Machine-learning estimates, not calculations

formula  case  functional  remark  +3/+1 level, VBM-referenced [eV]
monoclinic HfO2  sulfur replacing an oxygen atom paired with yttrium substituting for hafnium  ML-estimated HSE06  shallow levels aren't counted  1.7